Estimates for ideal, clean interfaces

Q: What does ML-estimated r2SCAN+rVV10 give for MoC(11$\bar{2}$0) covered by Ti$_3$Al(20$\bar{2}$1)?
A: The interfacial work of separation is 5.3 J m-2.